Surrogate-model predictions

Li3PO4(010) covered by Pd(111) was studied in surrogate r2SCAN+rVV10 (remark: this method failed a lab check: a work of adhesion's change between two substrates), where its work of separation equals 0.7 J m-2.